Estimated by a model fitted to DFT

1. PdCoO2(01-15) [R-3m] on top of Mo3Si(100) [Pm-3n]: surrogate r²SCAN+rVV10 work of separation (WoS) 4.14 J/m2
2. I41md NbAs(101) on P-6m2 WC(10-11): surrogate r²SCAN+rVV10 work of separation (WoS) 3.7 J/m2
3. Fd-3m NdMg2(111) on Im-3m Mo(111): surrogate r²SCAN+rVV10 work of separation (WoS) 3.3 J/m2
4. CuZn(110) on BaO(001) (rock salt structure): surrogate r²SCAN+rVV10 (remark: this method failed a lab check: a work of adhesion's change between two substrates) interfacial cleavage energy 0.86 J/m2